formula  functional  remark  electron barrier from the first layer into the second [eV]
interface of β-Al0.25In0.5Ga1.25O3 with β-Ga0.75Al1.25O3 grown on β-In0.25Ga1.75O3(010)  an ML model of a dielectric-dependent hybrid with spin–orbit coupling  this method failed a lab check  1.4
interface of β-Al1.25In0.25Ga0.5O3 with β-Ga0.75Al1.25O3 grown on β-Al0.75Ga1.25O3(010)  an ML model of a dielectric-dependent hybrid with spin–orbit coupling  this method failed a lab check  0.6
interface of PbSnO3 with NaTaO3 grown on LaInO3(001)  an ML model of a dielectric-dependent hybrid with spin–orbit coupling  this method failed a lab check  0.3
SrTiO3/CaSnO3 on KTa0.5Nb0.5O3(001)  an ML model of a dielectric-dependent hybrid with spin–orbit coupling  this method failed a lab check  0.4
interface of PbHfO3 with YGaO3 grown on Ca0.5Pb0.5HfO3(001)  an ML model of a dielectric-dependent hybrid with spin–orbit coupling  this method failed a lab check  1.3
β-AlIn0.25Ga0.75O3/β-AlGaO3 on β-Ga2O3(−201)  an ML model of a dielectric-dependent hybrid with spin–orbit coupling  this method failed a lab check  0.2
interface of CaZrO3 with PbZrO3 grown on LaScO3(001)  an ML model of a dielectric-dependent hybrid with spin–orbit coupling  this method failed a lab check  -1.5
interface of Pb0.5Ca0.5ZrO3 with BaSnO3 grown on La0.5Bi0.5InO3(001)  an ML model of a dielectric-dependent hybrid with spin–orbit coupling  this method failed a lab check  -2.7